Machine-learning estimates, not calculations

tetragonal HfSiO4 in I41/amd, No. 141, Mn-B pair (Mn(i)–B(Hf)); ML-predicted HSE (remark: shallow levels aren't counted); trap depth Ec − Et (−/0): 2.31 eV
alpha-Al2O3 in R-3c, Sr on Al's site next to a vacancy of Al; ML-estimated HSE (remark: shallow levels aren't counted); trap depth Ec − Et (2−/−): 6.09 eV
ZB InP, Li-C pair (Li(i)–C(i)); surrogate HSE (remark: shallow levels aren't counted); trap depth Ec − Et (2+/3+): 1.19 eV
3C-SiC in F-43m, Cl on C's site next to a vacancy of Si; estimated HSE (remark: shallow levels aren't counted); trap depth Ec − Et (−/0): 0 eV
2H-WS2 in P63/mmc, No. 194, Sr-Si pair (SrW–SiW); ML-predicted HSE (remark: shallow levels aren't counted); trap depth Ec − Et (2−/−): 0.72 eV
hexagonal La2O3 in P-3m1, C on O's site next to a vacancy of La; estimated HSE (remark: shallow levels aren't counted); trap depth Ec − Et (3−/−): 1.49 eV
cubic Sc2O3, Fe-Be pair (FeSc–BeSc); surrogate HSE (remark: shallow levels aren't counted); trap depth Ec − Et (3−/2−): 0.14 eV
zinc blende GaAs, Ti-Mg pair (TiGa–MgGa); ML-HSE (remark: shallow levels aren't counted); trap depth Ec − Et (−/0): 0.37 eV
beta-Si3N4 in P63/m, No. 176, S-Nb pair (SN–NbSi); ML-predicted HSE (remark: shallow levels aren't counted); trap depth Ec − Et (+/2+): 3.63 eV
bixbyite In2O3 in Ia-3, No. 206, Se-Nb pair (SeO–NbIn); estimated HSE (remark: shallow levels aren't counted); trap depth Ec − Et (4+/6+): 2.35 eV